Approximate values from a learned model for materials that may not exist

- rhombohedral In2BeN2 [No. 166]: ML-r2SCAN shifted to the HSE06 gap threshold energy for direct absorption of 1 per micrometer 1.46 eV
- Sr2NiSbRhO7 [C2]: ML-r2SCAN+U shifted to the HSE06 gap threshold energy for direct absorption of 1 per micrometer 3.29 eV
- Fe3P8Ru3Au2O32 [Pc]: ML-r2SCAN+U shifted to the HSE06 gap threshold energy for direct absorption of 1 per micrometer 1.71 eV
- monoclinic TaBiCa2O6 [No. 4]: ML-r2SCAN+U shifted to the HSE06 gap threshold energy for direct absorption of 1 per micrometer 4.41 eV
- monoclinic AuAg3Cl6 [No. 14]: ML-r2SCAN shifted to the HSE06 gap threshold energy for direct absorption of 1 per micrometer 1.78 eV
- trigonal ZrTlFrF6 [No. 149]: ML-r2SCAN shifted to the HSE06 gap threshold energy for direct absorption of 1 per micrometer 6.55 eV
- MnNaTa2O8 [Pmna]: ML-r2SCAN+U shifted to the HSE06 gap threshold energy for direct absorption of 1 per micrometer 1.80 eV
- triclinic Mn2O6H3 [No. 2]: ML-r2SCAN+U shifted to the HSE06 gap threshold energy for direct absorption of 1 per micrometer 2.41 eV
- rhombohedral Cr2Al3Hf3KH10O18 [No. 166]: ML-r2SCAN shifted to the HSE06 gap threshold energy for direct absorption of 1 per micrometer 4.04 eV
- orthorhombic ZrNI [No. 59]: ML-r2SCAN+rVV10 shifted to the HSE06 gap threshold energy for direct absorption of 1 per micrometer 2.41 eV
- rhombohedral Be2NH [No. 166]: ML-r2SCAN shifted to the HSE06 gap threshold energy for direct absorption of 1 per micrometer 5.77 eV
- rhombohedral PtSiO4 [No. 166]: ML-r2SCAN shifted to the HSE06 gap threshold energy for direct absorption of 1 per micrometer 4.23 eV
- hexagonal Mo2CoCs6Br14 [No. 194]: ML-r2SCAN+U+rVV10 shifted to the HSE06 gap threshold energy for direct absorption of 1 per micrometer 2.82 eV
- orthorhombic FeTiYO5 [No. 55]: ML-r2SCAN+U shifted to the HSE06 gap threshold energy for direct absorption of 1 per micrometer 3.85 eV
- orthorhombic HfScAgSe4 [No. 74]: ML-r2SCAN shifted to the HSE06 gap threshold energy for direct absorption of 1 per micrometer 1.29 eV
- Fe2(MgO3)Cl2 [P-1]: ML-r2SCAN+U+rVV10 shifted to the HSE06 gap threshold energy for direct absorption of 1 per micrometer 3.56 eV